# Learned estimates of DFT results for possibly hypothetical materials (not simulated directly)

formula  space group  functional  Pugh's ratio B/G
Y6HoCrFeSi10  P4/mmm  ML-DFT-r2SCAN  1.38
Ba2HfRuO6  Fm-3m  ML-DFT-r2SCAN  1.84